compound & space group & functional & remark & result \\
\hline
Os(0001)/ZrC(110) & - & ML-r²SCAN+rVV10 & this method failed a lab check & Young–Dupré contact angle 71 ° \\
orthorhombic Ti$_{4}$Sc$_{2}$Y$_{3}$Ge$_{9}$ & #44 & ML-r²SCAN & - & minimum plasma frequency 1.46 eV \\